Values estimated by a neural network for real and hypothetical materials.

Ac3Gd2V2In3O15 [P-4] by ML-hybrid DFT (HSE06) → predicted band gap 2.56 eV
Hf₃Sc₃Ag₅As₅S₁₆ [R3̄m] by ML-hybrid DFT (HSE06) → predicted band gap 0.00 eV
Ag₂CdGeTe₂O₂ [C2] by ML-hybrid DFT (HSE06) → predicted band gap 0.81 eV
Na₂Zr₇Nb₆O₃₀ [P3] by ML-hybrid DFT (HSE06) → predicted band gap 4.48 eV
Zr₂MoN₄ [P1̄] by ML-hybrid DFT (HSE06) → predicted band gap 0.35 eV
Mg₂TiPd₃ [R3̄m] by ML-hybrid DFT (HSE06) → predicted band gap 0.00 eV
Al₄FeCuI₁₆ [P4₂22] by ML-hybrid DFT (HSE06) → predicted band gap 2.10 eV
CaB₅O₇Br₃ [Cmc2₁] by ML-hybrid DFT (HSE06) → predicted band gap 6.13 eV
Ba₂Sr₂Ta₄BeO₁₅ [P3] by ML-hybrid DFT (HSE06) → predicted band gap 4.37 eV
Ga₃SiTe₃ [P1̄] by ML-G0W0 with spin-orbit coupling → predicted band gap 1.55 eV
Fr₂Cs₃C₅O₅F₁₅ [P2₁] by ML-hybrid DFT (HSE06) → predicted band gap 7.66 eV
Zn4CdCoSe7 [P21/m] by ML-HSE06+D3 → predicted band gap 0.42 eV